Machine-learning estimates, not calculations

Crystal	Theory	Remark	Work of interfacial separation per unit area [J/m2]
Zr(0001) deposited on Sr-terminated SrMoO₃(001)	estimated r2SCAN+rVV10	this method has passed no lab check, and failed one on pairs that react	1.94